Estimated by a model fitted to DFT

## theta-aluminium oxide [C2/m], La atom occupying an Al lattice site adjacent to an Y atom occupying an Al lattice site
estimated HSE06 results
binding energy Eb for (La_{Al}–Y_{Al}) (q = +1) from La_{Al} (q = +1) + Y_{Al} (q = 0) (positive means attraction): 0.2 eV